Compound & Symmetry & Method & Result \\
\hline
Ba$_6$OSSi$_2$ & R$\bar{3}$, rhombohedral & ML-r²SCAN & electronic permittivity 13 \\
S$_7$Sb$_4$Se$_7$Si$_2$ & P2$_1$/m, monoclinic & ML-HSE & electronic permittivity 7.5 \\
Ca3SiGe2Se3S5 & P-1 & ML-r²SCAN and r²SCAN+rVV10 & electronic permittivity 5.5 \\
CeZr2F11 & Ibam & ML-r²SCAN+U and HSE06 & electronic permittivity 2.2 \\
Nb$_3$O$_6$Y & R32, rhombohedral & ML-r²SCAN & electronic permittivity by r2SCAN 9 \\
MnO$_5$Sb$_2$ & P$\bar{1}$, triclinic & ML-HSE & electronic permittivity 4.2 \\
BaLa2BeS5 & C2 & ML-r²SCAN & electronic permittivity by r2SCAN 6.1 \\
CsAcNb2O7 & P4/mmm & ML-HSE & electronic permittivity 4.0 \\
Al24GeSi5O48 & P2/m & ML-r²SCAN & electronic permittivity 2.8 \\
Ni$_3$O$_5$Zr & Pc, monoclinic & ML-HSE06, on the structure from r²SCAN+U & electronic permittivity in HSE06 4.6 \\
BiAsO4 & I41/a & ML-HSE & electronic permittivity 4.7 \\
Cu$_2$In$_3$O$_{10}$Sc$_3$ & C2/m, monoclinic & ML-HSE & electronic permittivity 4.2 \\
Ca$_2$N$_2$O$_{11}$Ti$_4$Zr$_2$ & P$\bar{1}$, triclinic & ML-r²SCANh & electronic permittivity 4.9 \\
Ag$_2$FeGaO$_4$ & P$\bar{3}$m1, trigonal & ML-r²SCAN & electronic permittivity 6.6 \\
F$_6$GaInTi & C2, monoclinic & ML-HSE & electronic permittivity 2.8 \\
Mg$_5$O$_{15}$Ta$_4$ & P$\bar{3}$m1, trigonal & ML-HSE & electronic permittivity 3.7 \\
N$_4$SrTi$_2$Zn & Cmcm, orthorhombic & ML-r²SCAN & electronic permittivity 10 \\
BiCo$_3$O$_8$ & P2$_1$, monoclinic & ML-HSE & electronic permittivity 7.7 \\
Ca$_2$CdMg$_3$NiS$_7$ & R3m, rhombohedral & ML-r²SCAN and r²SCAN+rVV10 & electronic permittivity 5.6 \\
MgAl3GeN5 & P21 & ML-HSE & electronic permittivity 4.3 \\
Sr6HoLu(BO3)6 & R-3 & ML-HSE & electronic permittivity 2.9 \\
SrGeAs8O12F6 & P2/m & ML-HSE & electronic permittivity 2.8 \\
LaZn2AsWO9 & I41/amd & ML-r²SCAN & electronic permittivity 4.1 \\
LaBi2O4I & P4/mmm & ML-r²SCAN and PBEsol & electronic permittivity 6.8 \\
TiTa2O7 & Ima2 & ML-HSE & electronic permittivity 4.8 \\
AgOSSc & R$\bar{3}$m, rhombohedral & ML-HSE & electronic permittivity 6.3 \\
Cs$_2$Na$_2$O$_6$Rb$_2$Te & P2$_1$/c, monoclinic & ML-r²SCAN & electronic permittivity 3.0 \\
Cd$_5$Cl$_{11}$Cs & C2/m, monoclinic & ML-r²SCAN and r²SCAN+rVV10 & electronic permittivity 3.1 \\
BeN$_4$SrZr$_2$ & Cmcm, orthorhombic & ML-r²SCAN & electronic permittivity 7.8 \\
Ag3LiZn2Si2S8 & P-4 & ML-r²SCAN & electronic permittivity by r2SCAN 5.5 \\
Al2SiSb2Te2 & P-42m & ML-r²SCAN & electronic permittivity by r2SCAN 10 \\
Sr2SiO4 & I4/mmm & ML-r²SCAN0 & electronic permittivity 3.2 \\